ML estimates (not simulated directly).

formula & space group & case & theory & remark & formation energy with Fermi level in mid gap [eV] \\
\hline
ordered CaSe0.2S0.8 & C2/m, No. 12 & S-site P, under the most favorable growth conditions for the defect & ML-r2SCAN with HSE06 band edges & further charges may be stable & 0.73 \\